Estimated by a model fitted to DFT

[estimated r²SCAN+rVV10] InSb(110) (F-43m) covered by CrO2(110) (P42/mnm) (remark: this method failed a lab check: work of separation): work of separation per unit area = 1.4 J/m2
[estimated r²SCAN+rVV10] CaPdF6(11-20) (R-3) covered by ScAl3(111) (Pm-3m) (remark: this method failed a lab check: work of separation): work of separation per unit area = 4 J/m2
[estimated r²SCAN+rVV10] AgScSe2(10-10) (P-3m1) covered by Sr2TiO4(001) (I4/mmm): work of separation per unit area = 0.4 J/m2
[estimated r²SCAN+rVV10] Sc3InN(110) (Pm-3m) covered by NiSi2(110) (Fm-3m): work of separation per unit area = 2.2 J/m2
[estimated r²SCAN+rVV10] CdP2(100) (Pna21) covered by BeTe(110) (F-43m): work of separation per unit area = 0.7 J/m2
[estimated r²SCAN+rVV10] LiPd(0001) (P-6m2) covered by CrSb(0001) (P63/mmc): work of separation per unit area = 2.8 J/m2
[estimated r²SCAN+rVV10] Bi(0001) in contact with NbN(001) (rock salt type) (remark: this method has passed no lab check, and failed one on pairs that react): interface separation energy = 0.9 J/m2
[estimated r²SCAN+rVV10] Ag(100) (Fm-3m) covered by SrAg5(0001) (P6/mmm): work of separation per unit area = 2.1 J/m2